## Ge32Se65Si3 glass
ML-r2SCAN+D3 results
remark: a learned potential made the glass
predicted band gap excluding tail states: 1.64 eV

## amorphous Sb26S74
ML-r2SCAN+D3 results
remark: a learned potential made the glass
predicted band gap excluding tail states: 1.41 eV

## Ga0.52Ta0.48OxNy glass (N/(N+O) = 0.12)
ML-r²SCAN results
remark: a learned potential made the glass
predicted E_g (with band tails): 3.17 eV

## Al0.56Mg0.19La0.15Si0.1O1.455 glass
ML-r²SCAN results
remark: a learned potential made the glass
predicted E_g (with band tails): 4.10 eV